Estimated by a model fitted to DFT

When interstitial Mn beside In substituting for Hf in monoclinic HfO2 is calculated with estimated HSE06, the defect-pair binding energy for In_Hf(-1) + Mn_i(0) → In_Hf–Mn_i(-1) is 0.25 eV.